Neural-network predictions for possibly hypothetical materials (not first-principles results).

- Sb₇₁Si₁₈Ge₁₁ glass: ML-r2SCAN+D3 (remark: a learned potential made the glass) predicted band gap Eg excluding band-tail states 1.09 eV
- SnV₄O₁₂ [P1̄]: ML-r2SCAN bulk modulus 38.5 GPa
- Li₂Pd [P6/mmm], pair of Li_Pd and Pd_Li antisite defects, charge: 0: ML-r2SCAN antisite pair formation energy (nearby sites) 0.91 eV
- Pm3̄m RuAl(100) on top of C2/c Nb₂O₅(100): ML-r2SCAN+rVV10 with HSE06 band edges (remark: this method failed a lab check) electron barrier height 0.63 eV
- Mg₂HgBeSe₄ [I4̄2m], Mg-on-Be antisite (MgBe), at the allowed chemical potentials that minimize its formation energy: ML-r2SCAN+rVV10 with HSE06 band edges (remark: further charges may be stable) formation energy for EF in the middle of the band gap 0.00 eV
- ScRh on GaN(10-10): ML-r2SCAN γ_int 0.38 J/m^2
- BiMoTe₂S₂ [Pmn2₁]: ML-r2SCAN+rVV10 predicted electronic band gap 0.00 eV
- Ta6Mo5Ir [Immm]: ML-r2SCAN predicted electronic band gap 0.00 eV
- DyRh2Si2 [I4/mmm]: ML-r2SCAN E_f -1.20 eV atom⁻¹
- P3₁21 Se(101̄0) on top of R3̄m RbYS₂(0001), fit 2: ML-r2SCAN+rVV10 with HSE06 band edges valence band discontinuity ΔEv (positive if higher in Se) -0.71 eV
- GaN(0001) covered by CaAg: ML-r2SCAN γ_int 0.95 J/m^2
- Fm3̄m BaF₂(111) on top of P4mm BaTiO₃(100): ML-r2SCAN+rVV10 with HSE06 band edges valence band discontinuity ΔEv (positive if higher in BaF₂) -2.55 eV
- Ba₂Sr₃Mg₅Fe₂Cu₃ [Cc], (001) surface: ML-r2SCAN workfunction 2.44 eV
- MgMn₅Se₆ [C2/m], (001) surface: an ML model of the study of adsorption in HSE06 (starting from r2SCAN+rVV10's structures) HSE06 ΔE_ads(S) 0.44 eV
- Ti₄Ga₂N [I4/mmm]: ML-r2SCAN+rVV10 rigidity modulus 67 GPa
- amorphous Si36Y13S51: ML-r2SCAN+D3 (remark: a learned potential made the glass) energy of formation (E_form) -0.82 eV atom⁻¹
- Ba24HgHf5O36 [P-1]: ML-r2SCAN+U predicted electronic band gap 0.81 eV
- Y₁₂ScFePd₄ [P3m1]: ML-r2SCAN resistivity ρ at 300 K 209 μΩ-cm
- Mg₄ZrB₇Rh₈ [Fddd]: ML-r2SCAN plasma frequency 2.96 eV
- NbMoS2 [P2/c]: ML-HSE06 predicted electronic band gap 0.00 eV
- Te₆₈Se₂₅Sb₇ glass: ML-r2SCAN with HSE06's shift (remark: a learned potential made the glass; this method failed a lab check) predicted E_Tauc 0.57 eV
- Pd [Fm-3m], dilute F solute: ML-r2SCAN solution enthalpy referenced to the pure solute element 0.16 eV
- β-Ga₂O₃(100) covered by HfRh: ML-r2SCAN with HSE06 band edges (remark: this method failed a lab check) electron barrier height 0.14 eV
- CdZn₇Se₈ [F4̄3m], Se-site N (NSe), at the allowed chemical potentials that minimize its formation energy: ML-r2SCAN with HSE06 band edges (remark: further charges may be stable) formation energy for EF in the middle of the band gap 1.94 eV
- amorphous P74Ta17Cu9 oxide: ML-r2SCAN with HSE06's shift (remark: a learned potential made the glass; this method failed a lab check) predicted E_Tauc 4.86 eV
- Ba₂Sb₂Sn₂C [C2/m]: ML-r2SCAN E_f -0.55 eV atom⁻¹
- BiMg₁₆ScO₁₉ [P2₁/m], at 300 kelvin: ML-r2SCAN+U phonon thermal conductivity of the isotopically pure crystal 8.3 W/mK
- Sm₃MnGaS₇ [P6₃]: ML-r2SCAN and HSE06 εs 16.2
- HfPd₅ [Cmmm]: ML-r2SCAN bulk modulus 187 GPa
- a-Al₂O₃–Hf₃Tl interface: ML-r2SCAN (remark: a learned potential made the glass; this method failed a lab check) Φm,eff 3.76 eV
- SmDy₃AlNiS₉ [P1̄]: ML-r2SCAN+rVV10 mean linear CTE at 300 K 10.4 10⁻⁶/K